Machine-learning estimates for known or invented materials

Compound  Space group  Case  Functional  Remark  Result
P-421m BaTe3(100) on I4/mmm OsAl2(001)  -  -  ML-r²SCAN+rVV10 with HSE06 band edges  -  valence-band offset (BaTe3 minus OsAl2) 0.02 eV
SrSnO3/Ba0.5Pb0.5Zr0.5Ge0.5O3 on Ba0.5Pb0.5Zr0.5Ge0.5O3(001)  -  -  an ML model of a dielectric-dependent hybrid+SOC  this method failed a lab check  conduction-band offset (Ba0.5Pb0.5Zr0.5Ge0.5O3 minus SrSnO3) 1.28 eV
monoclinic ZnH19C14N7O8  P2_1, No. 4  migration of the O vacancy, ion charge: 1, path: the easiest  ML-HSE06 on a learned potential's paths  -  E_m 1.20 eV
SrZn2O3  Immm  Au on Sr's site  ML-HSE06  further charges may be stable  (0/+) defect level above the top of the valence band 0.62 eV